Output of a DFT surrogate for known or invented materials (not calculations):

ML-r2SCAN+rVV10 with HSE06 band edges run on cubic CdSe(110)/rhombohedral Sr2NBr(0001) interface, fit 2 finished: valence band step from Sr2NBr to CdSe = -0.4 eV